Compound & Space group & System & Method & Ionization energy [eV] \\
\hline
Cu$_{2}$Ru$_{2}$O$_{5}$(110) & C2/m & from the bulk band edges & ML-r²SCAN+U & 5.23 \\
cobalt tellurite(001) & Pnma & from the bulk band edges & ML-r²SCAN+U & 5.63 \\
KMnF6 & P-1 & (100) surface, from the bulk band edges & ML-HSE06 & 10.01 \\
MnIn$_{2}$Cl$_{2}$F$_{2}$(11$\bar{3}$) & C2/m & from the bulk band edges & ML-HSE06 & 5.48 \\
SnGeO$_{4}$(001) & Cmcm & from the bulk band edges & ML-HSE06 & 7.90 \\
AgSiSe(010) & P2$_{1}$/c & from the bulk band edges & ML-r2SCAN & 5.21 \\
Y$_{3}$LuMo$_{4}$N$_{12}$(010) & Cc & from the bulk band edges & ML-HSE06 & 6.04 \\
LiNpO2(CO3) & Pmn21 & (010) surface, from the bulk band edges & ML-HSE06 & 7.05 \\
SbBiS$_{3}$(001) & Pnma & from the bulk band edges & ML-r²SCAN+rVV10 & 5.89 \\
RaSrZn$_{2}$P$_{2}$F$_{2}$(11$\bar{1}$) & C2/c & from the bulk band edges & ML-HSE06 & 3.84 \\
PbMgO$_{3}$(21$\bar{3}$1) & R$\bar{3}$ & from the bulk band edges & ML-r2SCAN & 7.40 \\
Y$_{2}$BiGaS$_{6}$(100) & P2$_{1}$/m & from the bulk band edges & ML-r²SCAN+rVV10 & 5.58 \\
Fe$_{2}$ScSbS$_{5}$(010) & P2$_{1}$/c & from the bulk band edges & ML-r²SCAN+rVV10 & 5.32 \\
SnSi$_{2}$S$_{6}$(11$\bar{1}$) & C2/c & from the bulk band edges & ML-HSE06 & 6.84 \\
SrBiMgSbO$_{6}$(21$\bar{3}$1) & R3 & from the bulk band edges & ML-r²SCAN+U & 5.95 \\
LiBiO$_{2}$(100) & Pnc2 & from the bulk band edges & ML-r2SCAN & 4.95 \\
Zn$_{2}$VO$_{3}$(PO$_{4}$) & Cm & (001) surface plane, from the bulk band edges & ML-HSE06 & 8.88 \\
CdZnTe2 & I-42d & (110) surface, from the bulk band edges & ML-HSE06 & 5.68 \\
Ra$_{8}$Y$_{4}$MoSe$_{3}$O$_{24}$(1$\bar{1}$1) & P$\bar{1}$ & from the bulk band edges & ML-r²SCAN+U & 4.32 \\
Mg$_{2}$Cd$_{3}$TeSe$_{4}$(001) & C2 & from the bulk band edges & ML-r2SCAN & 6.22 \\
Cs$_{4}$Fe$_{9}$S$_{9}$(1$\bar{1}$0) & P$\bar{1}$ & from the bulk band edges & ML-HSE06 & 3.91 \\
Sn$_{15}$SiO$_{32}$(101) & Fmmm & from the bulk band edges & ML-r2SCAN & 7.77 \\
SbGaF$_{6}$(0001) & R$\bar{3}$ & from the bulk band edges & ML-HSE06 & 8.03 \\
BiRhWO6 & P3 & (41-50) surface, from the bulk band edges & ML-r2SCAN & 6.01 \\
Mg$_{2}$Mo$_{3}$SO$_{10}$(100) & C2/m & from the bulk band edges & ML-HSE06 & 7.68 \\
Sr$_{2}$O(OH)$_{2}$(01$\bar{1}$3) & P$\bar{3}$m1 & from the bulk band edges & ML-HSE06 & 5.22 \\
C$_{15}$H$_{10}$Cl$_{3}$HgN$_{3}$O(102) & P$\bar{1}$ & from the bulk band edges & ML-HSE06 & 6.86 \\
Cs$_{2}$PbSi(112) & I$\bar{4}$c2 & from the bulk band edges & ML-HSE06 & 2.26 \\
Na$_{6}$HgTe$_{3}$(101) & P4/nmm & from the bulk band edges & ML-r²SCAN+rVV10 & 3.75 \\
SrCaThMg$_{2}$S$_{6}$(011) & Immm & from the bulk band edges & ML-r2SCAN & 5.61 \\
In$_{2}$TiSe$_{5}$(001) & P$\bar{1}$ & from the bulk band edges & ML-HSE06 & 6.11 \\
FeSb4O12 & P1 & (1-31) surface, from the bulk band edges & ML-HSE06 & 8.91 \\